BaCa2Te3 (space group P-3m1) / ML-r²SCAN / G: 22.5 GPa
Al0.625Ga0.375As0.6875P0.3125/In0.25Al0.75P interface, pseudomorphic on InP(001) / ML-HSE06+SOC (remark: this method failed a lab check) / valence band discontinuity ΔE_v (positive if higher in Al0.625Ga0.375As0.6875P0.3125): 0.34 eV
NbB/AlAs(001) interface / ML-r2SCAN with HSE06 band edges (remark: this method failed a lab check) / electron Schottky barrier: 0.89 eV
WBS4 (space group #4) / ML-r²SCAN / ΔE_f: -0.61 eV atom⁻¹
ordered LiMg0.5Zn0.5Sb (space group #121) / ML-r2SCAN+rVV10 / electron effective mass: 0.31 m₀
amorphous Al66Ta34 oxide / ML-r2SCAN+rVV10 (remark: a learned potential made the glass) / formation energy: -3.14 eV atom⁻¹
Nb2Co2MgBi (space group #122) / ML-r²SCAN / bulk modulus K: 139 GPa
Pm-3m TiTc(100) on Pnnm RuAs2(101) / ML-r2SCAN+rVV10 (remark: this method failed a lab check) / W_sep: 4.41 J m⁻²